At the ML-r2SCAN level, a neutral lanthanum vacancy in LaCu$_4$In$_8$ [I4/mmm] (La-rich growth conditions) shows a change in net magnetisation of 0.0 μ_B.
At the ML-r2SCAN level, a neutral gold vacancy in Sr$_8$Au$_7$ [P2$_1$3] (Au-rich growth conditions) shows a change in net magnetisation of 0.0 μ_B.
According to ML-r2SCAN, a neutral S vacancy in Ag2GePbSe2S2 [P-1] (S-rich) has a change in net magnetisation of 0.0 μ_B.
At the ML-r2SCAN level, a neutral thorium vacancy in Ba$_4$Th$_3$O$_{10}$ [I4/mmm] (Th-rich growth conditions) shows a change in net magnetisation of 0.9 μ_B.
According to ML-r2SCAN, a neutral O vacancy in Bi4Si3O12 [I-43d] (O-rich) has a change in net magnetisation of 0.0 μ_B.
According to ML-r2SCAN, a neutral iron vacancy in Cr$_2$FeAl$_3$ [P4/mmm] (Fe-rich growth conditions) has a change in net magnetisation of 2.2 μ_B.
According to ML-r2SCAN+rVV10, a neutral niobium vacancy in NbPtO$_5$ [Cmcm] (Nb-rich growth conditions) has a change in net magnetisation of 0.7 μ_B.
At the ML-r2SCAN level, a neutral Sb vacancy in MgFeSb4 [I4/mcm] (Sb-rich) shows a change in net magnetisation of 0.2 μ_B.
At the ML-r2SCAN level, a neutral iridium vacancy in La$_2$Ni$_5$Ag$_2$As$_6$Ir$_3$ [P6$_3$/mmc] (Ir-rich growth conditions) shows a change in net magnetisation of 0.0 μ_B.
According to ML-r2SCAN, a neutral germanium vacancy in tetragonal Cu2ZnGeS4 [I-4] (Ge-rich regime) has a change in net magnetisation of 0.0 μ_B.
At the ML-r2SCAN level, a neutral Pd vacancy in BaPd5 [P6/mmm] (Pd-rich) shows a change in net magnetisation of 0.0 μ_B.
According to ML-r2SCAN, a neutral yttrium vacancy in Y$_2$MgRu [P4/mmm] (Y-rich growth conditions) has a change in net magnetisation of 0.0 μ_B.
At the ML-r2SCAN+U level, a neutral oxygen vacancy in BaSrYWO$_6$ [P2] (O-rich growth conditions) shows a change in net magnetisation of 0.2 μ_B.
According to ML-r2SCAN, a neutral thorium vacancy in Ni$_7$PdTh$_8$ [P$\bar{1}$] (Th-rich growth conditions) has a change in net magnetisation of 0.0 μ_B.
According to ML-r2SCAN+U, a neutral oxygen vacancy in Sr$_3$Cr$_5$Ge$_5$O$_{17}$ [R$\bar{3}$m] (O-rich growth conditions) has a change in net magnetisation of 0.0 μ_B.
According to ML-r2SCAN, a neutral oxygen vacancy in CuIn$_2$Si$_2$O$_7$F$_2$ [Pnma] (O-rich growth conditions) has a change in net magnetisation of 0.0 μ_B.